| Crystal | Symmetry | Case | Theory | Remark | Result |
|---|---|---|---|---|---|
| a-Zn₆Sb₆₆Te₁₂S₁₆ (at.%) | - | - | ML-r2SCAN meta-GGA | a learned potential made the glass | static dielectric constant 39.6 |
| Cu₂W₃Ge | P6₃/mmc | - | ML-r2SCAN meta-GGA | - | bulk modulus 236 GPa |
| Cd₀.₃₇₅Mg₀.₆₂₅Se₀.₀₆₂₅Te₀.₉₃₇₅/CdS heterostructure grown on HgTe(001) | - | - | ML-HSE06 with spin–orbit coupling | this method failed a lab check | electron barrier from the first layer into the second -1.17 eV |
| K5Ni5Br9Cl6 | Pmc21 | - | ML-r²SCAN+U+rVV10 | without LO-TO splitting | highest zone-center phonon frequency 307 cm-1 |
| Ba₃NaIO₇ | Cmcm | - | ML-HSE06 hybrid DFT | - | predicted band gap 4.16 eV |
| CsLaScThTe2 | P4mm | - | ML-r2SCAN meta-GGA | - | shear modulus 19.6 GPa |
| Co₂Nd₄O₉ | P3̄ | - | ML-r2SCAN meta-GGA | - | mean lattice thermal conductivity with one isotope of each element at 300 K by the Boltzmann equation in r2SCAN 2.52 W/(m K) |
| Ho₂CTe | R3̄m | (101̄7) facet | ML-DFT (PBEsol) | - | work function 4.19 eV |